Estimated by a model fitted to DFT

formula & theory & remark & work of separation [J/m²] \\
\hline
film of rock-salt PaAs(100) on tetragonal MgF$_2$(100) & estimated r2SCAN+rVV10 & this method failed a lab check: work of separation & 0.6 \\
interface between Ca(001) and RuB$_2$(210) (ruthenium diboride type) & estimated r2SCAN+rVV10 & this method has passed no lab check, and failed one on pairs that react & 2.5 \\
film of fcc Au(110) on mullite-type Bi$_2$Al$_4$O$_9$(100) & estimated r2SCAN+rVV10 & this method failed a lab check: work of separation & 0.7 \\
film of rhombohedral RbTmS$_2$(10-14) on trigonal CaI$_2$(0001) & estimated r2SCAN+rVV10 & - & 0.2 \\
film of L10 NbIr(101) on hexagonal Zr(0001) & estimated r2SCAN+rVV10 & - & 4.5 \\
film of cubic LaMg(111) on cubic CdF$_2$(110) & estimated r2SCAN+rVV10 & this method failed a lab check: work of separation & 2.6 \\
film of fcc Al(110) on tetragonal Y$_2$BiO$_2$(001) & estimated r2SCAN+rVV10 & - & 2 \\
film of hexagonal Re(0001) on tetragonal Hf$_2$Ge(112) & estimated r2SCAN+rVV10 & - & 4.1 \\
film of hexagonal Mg(0001) on tetragonal TiSb$_2$(101) & estimated r2SCAN+rVV10 & - & 1.4 \\
I-4 BPO4(100) on Pmc21 AlGaN2(010) [wurtzite (10-10)] & estimated r2SCAN+rVV10 & - & 0.5 \\
interface between Hf(0001) and IrSi(011) (MnP type) & estimated r2SCAN+rVV10 & this method has passed no lab check, and failed one on pairs that react & 4.4 \\
film of tetragonal Sn(100) on rhombohedral InF$_3$(0001) & estimated r2SCAN+rVV10 & this method failed a lab check: work of separation & 0.5 \\